ML estimates for real and hypothetical materials

compound; space group; case; functional; remark; formation energy with the Fermi level at midgap [eV]
magnesium calcium selenide MgCaSe2; P3m1; H_i, under the most favorable growth conditions for the defect; ML-r2SCAN+rVV10 with HSE06 band edges; further charges may be stable; 1.9
BiCuSnO2S; P4/nmm; Sn_S, under the most favorable growth conditions for the defect; ML-r2SCAN with HSE06 band edges; further charges may be stable; 3.1